formula & symmetry & functional & intraband plasma energy at the r2SCAN level [eV] \\
\hline
Sm3Cu4Si4 & Immm & ML-r2SCAN & 3.3 \\